# Surrogate-model predictions for possibly hypothetical materials (not simulated directly)

We ran ML-DFT (r2SCAN) on the (010) surface plane of monoclinic C6H14N2 (P2_1/c) and found that its position of filled surface states above the valence band edge is 0.220 eV. When monoclinic Li9Mg4Sc2CuAg18 (Pm) is calculated with ML-DFT (r2SCAN), the elastic constant C12 is 51 GPa. When hexagonal Zr3Se2W3 (P-62c) is calculated with ML-DFT (r2SCAN), the longitudinal wave speed cL is 4.98 km s⁻¹. We ran ML-DFT (r2SCAN) on orthorhombic YPd5Ga2 (Immm) and found that its reflectivity (550 nm) is 58.3 %. When orthorhombic AlGaN2(110) [wurtzite (10-10)] on top of α-Cr2O3(01-12) is calculated with ML-r2SCAN+rVV10, the dipole-induced potential shift at the interface is 0.07 eV. We ran ML-r2SCAN+rVV10 shifted to the HSE06 gap on monoclinic K2CdThS4 (P2/m) and found that its refractive index n (λ = 589 nm) is 2.32. When cubic CsHgF3 (P2_13) is calculated with ML-DFT (r2SCAN), the m*_DOS,h is 4.5 mₑ. We ran ML-DFT (r2SCAN) on BaSrAg2Se2F2 (P4mm) and found that its maximum d33 over all directions is 2.6 pC/N. We ran ML-hybrid DFT (HSE06) on cubic Hf3SnO8 (P-43m) and found that its refractive index n is 2.10. When ThZn6 (R-3) is calculated with ML-DFT (r2SCAN), the DOS at the Fermi level is 0.285 per eV per atom. When FeYNiB glass (atomic ratio Fe:Y:Ni:B = 66:17:9:8) is calculated with ML-DFT (r2SCAN) (remark: a learned potential made the glass), the mean coordination number is 11.8. When the AlGaAs (Al fraction 0.125)–In0.625Al0.3125Ga0.0625P heterointerface grown on GaAs(001) is calculated with ML-HSE06+SOC, the predicted Eg(Al0.125Ga0.875As) is 1.44 eV. We ran ML-DFT (r2SCAN) on rhombohedral Ag2ZnPd8Pt (R-3m) and found that its Young's modulus is 138 GPa. When rhombohedral Mg2Au3Al2 (R-3m) is calculated with ML-DFT (r2SCAN), the width of the hyperbolic region is 0.000 eV. When CaPtH6 (P63mc) is calculated with ML-DFT (r2SCAN), the ωLO,max is 2234 cm⁻¹. We ran ML-DFT (r2SCAN) on hexagonal Ba6Be9Co2C9N8 (P6_3/m) and found that its pressure coefficient of the band gap dE_g/dP is -2 meV/GPa. When orthorhombic Rh2Al (Pmma) is calculated with ML-DFT (r2SCAN), the elastic constant C33 is 365 GPa. We ran ML-DFT (r2SCAN) on monoclinic La3Y3Si5Ni2Pd2 (P2_1/m) and found that its cohesive energy (E_coh) is 5.23 eV/atom. When orthorhombic MgNiS2 (Pmma) is calculated with ML-r2SCAN+U and HSE06, the summed IR intensity ΣI_IR is 1271 km/mol. We ran ML-r2SCAN+U on monoclinic Ba2CoSbS6 (C2/m) and found that its elastic constant C13 is 32 GPa. We ran ML-DFT (r2SCAN) on Li6BrCl5 (C2/m) and found that its density is 2.37 g cm⁻³. When triclinic Cu2Mg(NbO4)2 (P1) is calculated with ML-r2SCAN+U+rVV10, the maximum magnetic moment on an individual atom is 0.72 μB. When PbFCl-type lanthanum sulfofluoride is calculated with ML-DFT (r2SCAN), the stabilisation energy of the hole polaron is 116 meV. When CaBa2Co4Ga2 (C2/m) is calculated with ML-DFT (r2SCAN), the elastic constant C44 is 21.3 GPa.